Surrogate-model predictions

Crystal	Space group	Case	Method	Remark	Result
wurtzite GaN	P63mc	Cu on Ga's site next to Sr on Ga's site	ML-predicted HSE06	-	binding energy for all-neutral constituents 0.87 eV
GaAs	-	vanadium diffusing interstitially, +1 charge state	surrogate HSE06	-	migration barrier 0.97 eV
3C-SiC	-	beryllium in place of one silicon atom next to nitrogen on the carbon site	surrogate HSE06	-	binding energy (positive if they attract) (Be_Si(-1) + N_C(+1) → Be_Si–N_C(0)) 1.17 eV
sinoite (Si2N2O)	-	Be_Si-Cl_N complex	ML-estimated HSE06	shallow levels aren't counted	thermodynamic charge transition level (0/-2) from the valence band 5.06 eV
cuprite Cu2O	-	C on Cu's site next to La on Cu's site	estimated HSE06	-	binding energy at E_F = the conduction band's bottom 1.09 eV
rutile TiO2	-	complex of the Be-on-Ti substitution and substitutional Te on the O site at nearest-neighbour separation	ML-predicted HSE06	-	pair binding energy at total charge +2 2.1 eV
Al2O3	R-3c	Cr atom at an interstitial site [0], corundum	ML-predicted r2SCAN	-	energy barrier for diffusion (excluding formation) 3.19 eV
wurtzite AlN	-	one Ni atom in an interstitial position immediately neighbouring substitutional Re on the Al site	ML-estimated HSE06	-	pair binding energy at total charge 0 0.76 eV
cubic Sc2O3	Ia-3	complex of Re substituting for Sc and a single Cr interstitial at nearest-neighbour separation	estimated HSE06	-	pair binding energy at total charge +5 -1.38 eV
zinc-blende GaP	-	B atom occupying a Ga site next to O at a P site	estimated HSE06	-	binding energy (positive if they attract) (between neutral defects) 0.38 eV
diamond cubic Si	Fd-3m	Al at a site normally held by Si next to substitutional F on the Si site	ML-HSE06	shallow levels aren't counted	transition level above valence band (+2/+1) 0.41 eV
monoclinic HfO2	-	extra, interstitial H atom beside Fe replacing a Hf atom	ML-estimated HSE06	-	binding energy (Fermi level at the host's own trapped hole's level) -0.09 eV
bulk 2H-MoS2	-	+2 state of Ba(i)	ML-predicted r2SCAN	-	migration barrier 1.5 eV
β-Ga2O3	C2/m	Sr atom occupying a Ga site paired with a Ti atom occupying a Ga site	surrogate HSE06	shallow levels aren't counted	0/-1 thermodynamic level (from VBM) 4.17 eV
calcium fluoride CaF2	Fm-3m	defect pair of vanadium at an interstitial site and nitrogen at an interstitial site	ML-estimated HSE06 hybrid DFT	shallow levels aren't counted	(−1/−2) double acceptor level above the valence band 9.17 eV
β-Si3N4	-	C occupying one Si site directly beside Se occupying one N site	ML-predicted HSE06	shallow levels aren't counted	thermodynamic charge transition level (-1/-3) from the valence band 4.84 eV